ML estimates for known or invented materials (not simulated directly):

With ML-r2SCAN+rVV10 with HSE06 band edges, we obtain for ML InSe/RhTe₂ (remark: this method failed a lab check) an electron barrier height of 0.9 eV.

Calculations on CrHfSbO6 (space group P21/c) with ML-r2SCAN+U, with HSE06's ε∞ yield a static dielectric constant ε_0 of 14.

With ML-r2SCAN+rVV10, we obtain for amorphous 81WO₃-19Bi₂O₃ (mol%) (remark: a learned potential made the glass) a mass density of 6.6 g/cc.

With ML-HSE, we obtain for the Ga_{Si} defect in Li₁₀Si₄O₁₃ (space group P1̄, triclinic) (remark: further charges may be stable) a (0/1-) CTL above the VBM of 1.6 eV.

Calculations on Pt₆IrSe₂ (space group P6̄2m, hexagonal) with ML-r2SCAN+rVV10 yield a ΔE_f of 0.1 eV per atom.

With ML-r²SCAN, we obtain for La₈Mg₄Al₄Pt (space group Pnnm, orthorhombic) a plasma frequency ω_p of 1.6 eV.

Calculations on P63/mmc Ti2GaN(0001) on Im-3m W(111), fit 3 with ML-r2SCAN+rVV10 (remark: this method failed a lab check) yield a work of separation of 4.8 J m-2.

Calculations on ML WSi₂N₄/Td-MoTe₂ with ML-r2SCAN+rVV10 with HSE06 band edges (remark: this method failed a lab check) yield an electron barrier height of 1.7 eV.

With ML-r2SCAN+rVV10, we obtain for amorphous 68SnO₂-32TiO₂ (mol%) (remark: a learned potential made the glass) a formation energy of -2.2 eV per atom.

Calculations on Ag2GaAlSe4 (space group I-4) with ML-r²SCAN yield a κ_L (avg., isotopically pure, 300 K, r2SCAN-BTE) of 0.7 W/(m·K).

With ML-r2SCAN+rVV10 with HSE06 band edges, we obtain for Fm-3m La(111) on C2/c Nb2O5(100) (remark: this method failed a lab check) an electron barrier height of 0.3 eV.

Calculations on RbKCd₃O₄ (space group Cm, monoclinic) with ML-r²SCAN yield a modulus of rigidity (G) of 19 GPa.

Calculations on ordered Ta₀.₅Nb₀.₅Re (space group Fm3̄m, cubic) with ML-r²SCAN yield a ΔE_f of -0.4 eV per atom.

With ML-r²SCAN, we obtain for CaLaAgSi₃ (space group Fmmm, orthorhombic) a ΔE_f of -0.6 eV per atom.

With ML-r2SCAN+D3, we obtain for a-Ge₁₉As₁₉Te₄₀S₂₂ (remark: a learned potential made the glass) a formation energy of 0.0 eV per atom.

With ML-r²SCAN, we obtain for BaCu₂SiSe₄ (space group P3₂21, trigonal) a conduction-band effective mass of 0.3 m_e.

With ML-r²SCAN, we obtain for TiAl₂Cu₂Pd₇Pt (space group I4̄m2, tetragonal) (remark: without LO-TO splitting) a highest optical phonon frequency at Γ of 289 cm^-1.

Calculations on the V_{In} defect in RaIn₂O₄ (space group P2₁/c, monoclinic) with ML-HSE (remark: further charges may be stable) yield a (1+/0) CTL above the VBM of 1.0 eV.

With ML-HSE06 with spin–orbit coupling, we obtain for the junction between ZnSe₁₋ₓTeₓ (x = 0.125) and CdₓMg₁₋ₓS (x = 0.625), strained to GaAs (001) (remark: this method failed a lab check) a band offset CBM(Cd₀.₆₂₅Mg₀.₃₇₅S) − CBM(ZnSe₀.₈₇₅Te₀.₁₂₅) of -0.4 eV.

With ML-r²SCAN, we obtain for CsAgLa₂F₈ (space group P2₁/m, monoclinic) a ΔE_f of -3.7 eV per atom.

Calculations on a (110)-oriented Sn₆GeO₈ surface (space group F4̄3m, cubic) with ML-r²SCAN yield a r²SCAN adsorption energy of OOH of 3.5 eV.

Calculations on amorphous Mg55Ge37La5Ta3 oxide with an ML model of a learned potential yield a mass density of 3.9 g/cc.

With ML-HSE, we obtain for B vacancy in B2AlN3 (space group Cmc21) (remark: further charges may be stable) a (1+/0) CTL above the VBM of 1.2 eV.

With ML-r²SCAN, we obtain for crystalline Pt₃W/amorphous Al₂O₃, with 2 interfacial O atoms per nm² (remark: a learned potential made the glass; this method failed a lab check) an effective gate work function φ_m,eff of 5.3 eV.